Q: What does ML-DFT-r2SCAN give for Y14MoO24 (No. 5)?
A: The estimated direct band gap is 2.89 eV.

Q: What does ML-DFT-HSE06 give for KCrVF6 (Imma)?
A: The estimated direct band gap is 2.45 eV.

Q: What does ML-DFT-HSE06 give for LiZn2FeO4 (No. 121)?
A: The estimated direct band gap is 3.60 eV.

Q: What does ML-DFT-HSE06 give for Mg2Ge2AsSb3 (No. 5)?
A: The estimated direct band gap is 0.97 eV.

Q: What does ML-DFT-r2SCAN give for Cu3BiO4 (No. 15)?
A: The estimated direct band gap is 0.56 eV.

Q: What does ML-DFT-HSE06 give for YMgBiO4 (No. 20)?
A: The estimated direct band gap is 3.47 eV.

Q: What does ML-DFT-HSE06 give for AuTa3O8 (No. 14)?
A: The estimated direct band gap is 2.84 eV.

Q: What does ML-DFT-r2SCAN give for beta-Gd2B4O9?
A: The estimated direct band gap is 4.68 eV.